Approximate values: calculated results with some random noise added.

Evaluating the E_f^vac for the molybdenum–vacancy pair moving on the gold sublattice in Au with approximate DFT (r2SCAN) gives about 0.99 eV.
If you need the E_f^vac for the silicon–vacancy pair moving on the gold sublattice in Au, approximate DFT (r2SCAN) gives 0.43 eV.
The entry for the silicon–vacancy pair moving on the nickel sublattice in Ni records the approximate DFT (r2SCAN) E_f^vac as 1.40 eV.
Note on the niobium–vacancy pair moving on the nickel sublattice in Ni: E_f^vac with approximate DFT (r2SCAN) is 1.06 eV.
Approximate DFT (r2SCAN) puts the E_f^vac for Ag migration by the vacancy mechanism in Rh (Fm-3m, fcc, on Rh's site, paired with a vacancy of Rh) at about 1.85 eV.
Estimated E_f^vac for the cobalt–vacancy pair moving on the tungsten sublattice in W (approximate DFT (r2SCAN)): 3.62 eV.
Within approximate DFT (r2SCAN), the E_f^vac for the manganese–vacancy pair moving on the platinum sublattice in Pt (remark: In r2SCAN the guest polarises the host, so that the supercell has 16 Bohr magnetons at the lowest form, and 8 at the saddle) comes to about 0.65 eV.
With the approximate DFT (r2SCAN) functional, the E_f^vac for the rhenium–vacancy pair moving on the nickel sublattice in Ni works out to about 2.0 eV.
With exchange and correlation described by approximate DFT (r2SCAN), the E_f^vac for the niobium–vacancy pair moving on the ruthenium sublattice in Ru is 2.7 eV.
For the E_f^vac of the palladium–vacancy pair moving on the platinum sublattice in Pt, approximate DFT (r2SCAN) yields about 0.33 eV.
Question: For the tungsten–vacancy pair moving on the rhodium sublattice in Rh, what is the E_f^vac in approximate DFT (r2SCAN)? Answer: 1.95 eV.
Approximate DFT (r2SCAN) puts the E_f^vac for Zn migration by the vacancy mechanism in Au (Fm-3m, fcc, on Au's site, paired with a vacancy of Au) at about 0.86 eV.
According to approximate DFT (r2SCAN), the E_f^vac for the platinum–vacancy pair moving on the copper sublattice in Cu equals 1.2 eV.
Next is the vanadium–vacancy pair moving on the nickel sublattice in Ni, where approximate DFT (r2SCAN) puts the E_f^vac at 1.24 eV.
